Estimates, from a fitted model

For each compound: ML-estimated bulk modulus [GPa]; ML-estimated volume per atom [Å³]
FeCd₅Rb₃Cl₁₅: 20.2, 27
Li4Co2P3O12: 77, 10.5
AlSiNb₆C₄: 211, 13.1
PdCl₄: 15.7, 24
NH₄AsO₃: 21.7, 10.0
YAgS₂ (R3̄m, no. 166): 62, 22
Bi₂Pd₃: 105, 19.5
Ru₃In₇: 108, 20